Estimates, from a fitted model

# ML-estimated fundamental band gap [electronvolts]; ML-estimated formation enthalpy [eV/at.]; ML-estimated volume per atom [Å³ per atom]; ML-estimated Debye θ [K]
Sn0.7Ca0.3S is 1.27 -1.04 24.1 260
Ag2SrSnO4 is 2.21 -1.57 15.53 260
ZrSi3As3 is 0.64 -0.40 19.48 380
CoGaO(PO4) is 4.20 -2.20 12.42 440
K0.4Cs0.6AuS2 is 1.91 -0.63 27.8 140
Ca0.85Ba0.15MnGe2O6 is 3.41 -2.34 12.63 440
C0.94B0.06 is 3.20 0.03 7.08 1500
Sr2O9Cl3 is 7.44 -1.05 15.47 280